# Predictions of a model fitted to DFT for possibly hypothetical materials (not simulated directly)

With ML-r2SCAN, we obtain for BeCdSb8Te14 (Cmmm) an unscreened plasma frequency of 1.11 eV.
With ML-r2SCAN, we obtain for Co-B-Ga glass (26 at.% B and 11 at.% Ga, balance Co) (remark: a learned potential made the glass; the modulus is about 15% above a fully relaxed glass's) a Young modulus of 177 GPa.
Calculations on amorphous Si-Ta-Al-Mg-O (cation ratio Si:Ta:Al:Mg = 42:30:18:10) with ML-r2SCAN (remark: a learned potential made the glass) yield an energy of formation of -2.96 eV atom⁻¹.
With ML-HSE06, we obtain for CsNaCl2 (Cmcm) an ion-clamped dielectric constant of 2.40.
With ML-r2SCAN+rVV10, we obtain for amorphous Se-As-In (42 at.% As and 13 at.% In, balance Se) (remark: a learned potential made the glass) a Young modulus of 23.1 GPa.
With ML-r2SCAN+rVV10, we obtain for amorphous hafnium zinc oxynitride (Hf$_{0.86}$Zn$_{0.14}$O$_{1.724}$N$_{0.091}$) (remark: a learned potential made the glass) a formation energy E_f of -3.42 eV atom⁻¹.
With ML-r2SCAN with HSE06 band edges, we obtain for a VNi3/AlGaAs2 (110) Schottky junction (remark: this method failed a lab check) an electron Schottky barrier of 0.82 eV.
Calculations on Al2Ni3 (P-6) with ML-r2SCAN yield a predicted band gap Eg of 0.00 eV.
With ML-r2SCAN+rVV10 with HSE06 band edges, we obtain for Ru (0001) in contact with 4H-type SiC (11−20) an electron Schottky barrier of 1.61 eV.
Calculations on CaLa2Te4 (P2/m) with ML-r2SCAN yield a shear modulus of elasticity of 17.8 GPa.
With ML-r2SCAN+rVV10 with HSE06 band edges, we obtain for Im-3m Ta(110) on P4/mmm K2PdCl4(100) (remark: this method failed a lab check) an electron Schottky barrier of 0.68 eV.
Calculations on BiMg2O6P (Pnma) with ML-r2SCAN yield a shear modulus of elasticity of 49 GPa.
With ML-r2SCAN+rVV10, we obtain for Br3CCdLi6N3 (C2/c) (remark: without LO-TO splitting) a highest optical phonon frequency at Γ of 2012 cm^-1.
Calculations on C6HfSc2 (P6/mmm) with ML-r2SCAN yield a ΔHf of -0.44 eV atom⁻¹.
With ML-r2SCAN+rVV10, we obtain for amorphous Zr78Mg22 oxynitride with 36% N (remark: a learned potential made the glass) a Young modulus of 143 GPa.
Calculations on CoIr16Pd8Ru2 (P-3) with ML-r2SCAN yield an unscreened plasma frequency of 4.46 eV.
With ML-r2SCAN with hybrid band edges, we obtain for the SiGe3/Dy2O3 interface (remark: a learned potential made the glass; this method failed a lab check; 4f levels left out) a conduction band discontinuity (Dy2O3 relative to SiGe3) of 2.09 eV.
With ML-HSE06, we obtain for the (10-11) surface of Y2NiTiO6 (R3) (from the bulk band edges) an IP of 6.41 eV.
Calculations on an I antisite on the H site in H4I5In4N (Cmm2) with ML-DD-RSH-CAM (remark: further charges may be stable) yield a (+1/0) level relative to the valence band maximum of 0.95 eV.
With ML-r2SCAN+rVV10, we obtain for the SiAs homobilayer (remark: this method failed a lab check) a separation work of 0.257 J m-2.
Calculations on a Co atom occupying a Hg lattice site in CrHg2O8W (Pc) with an ML model of the study of a defect (r2SCAN, against HSE06's band edges, with one trapped carrier's self-interaction removed) (remark: further charges may be stable) yield an E_form (mid-gap Fermi level, growth conditions favoring the defect) of 0.44 eV.
With ML-r2SCAN, we obtain for Ag12Cu5Ru5Zn8 (P-1) a predicted band gap Eg of 0.00 eV.
With ML-r2SCAN+rVV10, we obtain for the Sc2I5 homobilayer (remark: this method failed a lab check) a separation work of 0.202 J m-2.
Calculations on a single Cu ↔ Te site swap in Cu2Te5 (Pm) (charge: 0) with ML-r2SCAN+rVV10 yield a formation energy of a close antisite pair of 1.23 eV.